None of the values below was calculated or measured; each is a machine-learned estimate of what the named method would yield. Some random noise has been added.

Question: For interstitial Pd with the La-on-Ge substitution as its nearest neighbour in SiGe, ordered as zinc blende (the real alloy is random), what is the binding energy (energy released when two neutral defects form a neutral pair) in ML-estimated HSE06? Answer: about 2.3 eV.
System: substitutional Sn on the Si site next to the Ge monovacancy in SiGe, ordered as zinc blende (the real alloy is random); functional: ML-estimated HSE06; association energy (energy released on pairing, with all species neutral): about 1.0 eV.
The ML-estimated HSE06 number for the trap binding energy (last interstitial only, all species neutral, positive if trapped) of one Mo atom in an interstitial position added to the vacancy-centred As2V cluster in Si is 2.4 eV.
For the association energy (energy released on pairing, with all species neutral) for the Ru_i defect next to C on the Si sublattice in Si (Fd-3m), the ML-estimated HSE06 value is 0.8 eV.
In ML-estimated HSE06, the attachment energy (one extra neutral interstitial joining a neutral cluster, positive if bound) associated with the complex formed when one Cl atom in an interstitial position joins a vacancy with two B on neighbouring lattice sites in germanium is about 3.7 eV.
The ML-estimated HSE06 pairwise binding energy for one Co atom in place of a host Ge atom adjacent to the Ta_Ge substitutional defect in SiGe, ordered as zinc blende (the real alloy is random) (remark: all defects neutral) is 1.74 eV.
The ML-estimated HSE06 data give the pair dissociation energy (energy needed to split the neutral pair into isolated neutral defects) for one Ca atom in place of a host Si atom paired with W at an interstitial site at nearest-neighbour distance in silicon as about 2.78 eV.
With the ML-estimated HSE06 functional, the pair binding energy for the 1NN complex of one Fe atom in an interstitial position with Nb at a site normally held by Si in silicon (remark: all defects neutral) works out to about 1.6 eV.
Note on the 1NN complex of the Au_i defect with Zr substituting for Si in SiGe, ordered as zinc blende (the real alloy is random): pair binding strength (energy by which the neutral pair lies below its separate neutral constituents) with ML-estimated HSE06 is about 2.8 eV.
Within the ML-estimated HSE06 approximation, the pair binding strength (energy by which the neutral pair lies below its separate neutral constituents) for a defect pair in Si (Fd-3m) with Ru on a host lattice site next to substitutional N takes the value about 1.7 eV.
For the complex formed when the Fe interstitial joins a monovacancy with one In substituted in its first shell in Ge (Fd-3m), the ML-estimated HSE06 sequential binding energy (energy with which the preformed neutral cluster holds one further neutral interstitial) is about 2.3 eV.
The ML-estimated HSE06 number for the interstitial trapping energy of one Cl atom in an interstitial position held at the vacancy-centred Al3V cluster in Ge (remark: all defects neutral) is 4.53 eV.
Method: ML-estimated HSE06; property: neutral-interstitial binding energy; structure: an extra W atom between lattice sites held at a monovacancy with three N substituted in its first shell in Si (Fd-3m); value: about 0.2 eV.
Going by ML-estimated HSE06, the incremental interstitial binding energy for a single Cl interstitial bound to the vacancy-centred Se2V cluster in Si (remark: all defects neutral) should be about 3.7 eV.
Applied to a pair of adjacent defects in SiGe (F-43m) comprising one Nb atom in place of a host Ge atom and one Cd atom in place of a host Si atom, ML-estimated HSE06 gives the neutral binding energy (referenced to the two isolated neutral defects, positive if pairing is favoured) as 1.06 eV.
Method: ML-estimated HSE06; property: total cluster binding energy; structure: a monovacancy with two Bi and two Zn substituted in its first shell in germanium (remark: all defects neutral); value: 5.45 eV.
